Provenance: each value below was estimated by a machine-learned model emulating the named method, and none was calculated or measured. Some random noise has been added.

Here the binding energy (drop in energy from two distant neutral defects to one neutral pair) for the nearest-neighbour configuration of the Sc-on-Ge substitution and substitutional Ag on the Si site in SiGe is given by ML-estimated HSE06 as 1.6 eV.
Based on ML-estimated HSE06, the binding energy (separated minus paired, all defects neutral) for the Si vacancy immediately neighbouring a single Be atom replacing Si in Si3N4 is estimated at 1.62 eV.
For Nb(110) in contact with Ti-ended Ti5Si3(0001) (Mn5Si3 structure) across an interface containing a sheet density of 5.6e14 H atoms per cm² (remark: not checked against measurements), the interfacial work of separation (both surfaces relaxed, impurity retained by the one that binds it more strongly) at the ML-estimated r2SCAN level of theory is 2.6 J/m2.
Result for one Pt atom in an interstitial position at an interface site in the ZrSi2 (C49)/SiGe(110) stack (remark: an idealized interface), ML-estimated r2SCAN level, solute segregation energy (energy with the dopant at its preferred interface site less that with it in the semiconductor): -2.48 eV.
Turning to the dopant-decorated vacancy Be2CV in silicon, the ML-estimated HSE06 total binding energy (fully separated minus clustered, neutral charge states throughout) amounts to 3.3 eV.
Density functional theory with ML-estimated r2SCAN puts the film-substrate work of separation (including relaxation, with the impurity remaining on the surface where it is more stable) for the Sn(100)/MnP-type PtSi(111) interface with an amount of N equivalent to 0.43 ML (remark: not checked against measurements) at 1.60 J/m².
For Si occupying one O site adjacent to one Se atom in place of a host O atom in quartz-type GeO2, the neutral-pair binding energy expected from ML-estimated HSE06 is about 0.2 eV.
Turning to substitutional Fe and Ba occupying one Si site in adjacent positions in the Si (Fd-3m) lattice, the ML-estimated HSE06 neutral-pair binding energy (positive when the pair is more stable than its separate neutral parts) amounts to 1.71 eV.
The ML-estimated r2SCAN value of the interface segregation energy for substitutional Al at the interface of amorphous CaO on Si(001) (remark: an idealized interface; a learned potential made the glass) is -0.8 eV.
Entry for Sc2O3(110) (bixbyite structure) covered first with B at an areal density of 8.1 nm^-2 and then with Mg(0001) (remark: this method failed a lab check: a work of adhesion's change between two substrates): ML-estimated r2SCAN+rVV10 work of separation = 1.48 J/m2.
Entry for substitutional H on the Ge site as a nearest neighbour of substitutional Na on the Si site in SiGe: ML-estimated HSE06 pair dissociation energy (energy needed to split the neutral pair into isolated neutral defects) = 2.4 eV.
For the binding energy (energy released when two neutral defects form a neutral pair) for a single vanadium interstitial directly beside Se on a host lattice site in silicon, the ML-estimated HSE06 value is about 0.9 eV.
The neutral complex binding energy obtained with ML-estimated HSE06 for a defect pair in hafnon, HfSiO4 with the Ga_Hf substitutional defect next to a vacancy on the O sublattice is about 4.4 eV.
Method: ML-estimated HSE06; property: defect-defect binding energy; structure: the Sb-on-Te substitution and one B atom in place of a host Cd atom in adjacent positions in the CdTe (F-43m) lattice (remark: all defects neutral); value: 1.9 eV.
For the Fe_i defect at the boundary between Si(001) and a film of amorphous Ga0.7La0.3O1.5 (remark: an idealized interface; a learned potential made the glass), the segregation energy (best interface site versus semiconductor bulk, negative values favour pile-up) expected from ML-estimated r2SCAN is -0.1 eV.
In this work, the interfacial work of separation (both surfaces relaxed, impurity retained by the one that binds it more strongly) for Nb(110) in contact with TiAl-ended antiperovskite-type Ti3AlN(111) across an interface containing 2.3e14 S atoms per square centimetre (remark: this method has passed no lab check, and failed one on pairs that react) at the ML-estimated r2SCAN+rVV10 level is 3.7 J/m2.
